Predictions of a model fitted to DFT

With ML-HSE06 hybrid DFT, we obtain for BiIrSe (space group Pbca) a predicted band-gap energy of 1.09 eV.

With ML-HSE06 hybrid DFT, we obtain for KLiHfSe3 (space group Cmcm) a predicted band-gap energy of 1.80 eV.

Calculations on LaSiO2 (space group Pm) with ML-HSE06 hybrid DFT yield a predicted band-gap energy of 0.29 eV.

Calculations on C14H12N2O6 (space group P2_1/c) with ML-G0W0 with spin-orbit coupling yield a predicted band-gap energy of 4.54 eV.

With ML-HSE06 hybrid DFT, we obtain for LaRhP (space group Pnma) a predicted band-gap energy of 0.00 eV.

Calculations on BaPd3Rh4O12 (space group Im-3) with ML-HSE06 hybrid DFT yield a predicted band-gap energy of 0.00 eV.

With ML-HSE06 hybrid DFT, we obtain for La2Nb8Sb7As (space group R-3m) a predicted band-gap energy of 0.00 eV.

Calculations on S13Cu14FNIn6 (space group P-1) with ML-HSE06 hybrid DFT yield a predicted band-gap energy of 0.86 eV.

With ML-PBE0, we obtain for La4ThO8 (space group Cmc2_1) a predicted band-gap energy of 5.90 eV.

Calculations on NdCuH5 (space group Immm) with ML-HSE06 hybrid DFT (remark: 4f levels left out) yield a predicted band-gap energy of 0.00 eV.

With ML-HSE06 hybrid DFT, we obtain for Cs2AgAs (space group Pbcm) a predicted band-gap energy of 1.59 eV.

With ML-HSE06 hybrid DFT, we obtain for TlCuZn10S12 (space group P3) a predicted band-gap energy of 1.50 eV.

With ML-HSE06 hybrid DFT, we obtain for La2YScS4 (space group P2/m) a predicted band-gap energy of 0.00 eV.

Calculations on InGaP2S8 (space group P222) with ML-HSE06 hybrid DFT yield a predicted band-gap energy of 3.53 eV.

With ML-HSE06 hybrid DFT, we obtain for Tl2TeOF4 (space group Cmcm) a predicted band-gap energy of 4.59 eV.

With ML-HSE06 hybrid DFT, we obtain for CsLiHfSe3 (space group P2_1/m) a predicted band-gap energy of 2.00 eV.

With ML-HSE06 hybrid DFT, we obtain for ScYAs2 (space group P4/mmm) a predicted band-gap energy of 0.00 eV.

With ML-GW (G0W0 from r²SCAN), we obtain for SnSbP2S6 (space group P-1) a predicted band-gap energy of 2.34 eV.

With ML-G0W0 with spin-orbit coupling, we obtain for yttrium iodide (YI3) (space group R-3c) a predicted band-gap energy of 4.17 eV.

With ML-HSE06+D3, we obtain for Y2Si2BAt3 (space group P3m1) a predicted band-gap energy of 0.32 eV.

Calculations on La3As5O12 (space group I-43m) with ML-HSE06 hybrid DFT yield a predicted band-gap energy of 4.76 eV.

Calculations on Sc2TiAlO (space group R-3m) with ML-HSE06 hybrid DFT yield a predicted band-gap energy of 0.00 eV.

Calculations on La4SnSe7 (space group Cm) with ML-HSE06 hybrid DFT yield a predicted band-gap energy of 1.25 eV.

Calculations on Cd3MnFe4In4S16 (space group P1) with ML-HSE06 hybrid DFT yield a predicted band-gap energy of 2.10 eV.

Calculations on Sm3Nb2GaAg6S14 (space group Cm) with ML-HSE06 hybrid DFT (remark: 4f levels left out) yield a predicted band-gap energy of 1.69 eV.

Calculations on Mn2Mo15Se19S3 (space group R-3c) with ML-HSE06 hybrid DFT yield a predicted band-gap energy of 0.23 eV.

With ML-HSE06 hybrid DFT, we obtain for Hf3Al (space group P6_3/mmc) a predicted band-gap energy of 0.00 eV.

With ML-HSE06 hybrid DFT, we obtain for Ni2ZnO3 (space group P63/mcm) a predicted band-gap energy of 3.59 eV.

With ML-HSE06 hybrid DFT, we obtain for Y3O4I (space group P4/mmm) a predicted band-gap energy of 3.95 eV.

With ML-DD-r²SCANH with spin-orbit coupling, we obtain for CaZnO2 (space group Pna2_1) a predicted band-gap energy of 5.13 eV.

Calculations on C8H16Br2O4Pt (space group P-1) with ML-HSE06 hybrid DFT yield a predicted band-gap energy of 3.86 eV.

Calculations on CsNaScCl5 (space group C2/c) with ML-HSE06 hybrid DFT yield a predicted band-gap energy of 5.38 eV.